formula; functional; remark; n-SBH [eV]
diamond (100) contacted by Ni₂In₃; ML-r2SCAN with HSE06 band edges; this method failed a lab check; 4.4
ZrRuSi on 3C-SiC(110); ML-r2SCAN with HSE06 band edges; this method failed a lab check; 0.5
InAlAs₂ (110) contacted by Mo₂N; ML-r2SCAN with HSE06 band edges; this method failed a lab check; 0.5
ZnO (0001̄) contacted by ReB₂; ML-r2SCAN with HSE06 band edges; this method failed a lab check; 0.1
LaIr2 on Si(111), with segregated Ga; ML-r2SCAN with HSE06 band edges; this method failed a lab check; 0.6
Hf3Ge2 on diamond(111); ML-r2SCAN with HSE06 band edges; this method failed a lab check; 4.1
Si (100) contacted by TaPt₂, with segregated P; ML-r2SCAN with HSE06 band edges; this method failed a lab check; 0.5
c-BN (110) contacted by Tm; ML-r2SCAN with HSE06 band edges; "this method failed a lab check; 4f levels left out"; 3.2
Ge (111) contacted by WIr₃; ML-r2SCAN with HSE06 band edges; this method failed a lab check; 0.6
O-terminated diamond (100) contacted by Co₂Si; ML-r2SCAN with HSE06 band edges; this method failed a lab check; 3.2
Ge (111) contacted by MoSi₂; ML-r2SCAN with HSE06 band edges; this method failed a lab check; 0.7
ZnO (0001̄) contacted by PdZn; ML-r2SCAN with HSE06 band edges; this method failed a lab check; 0.2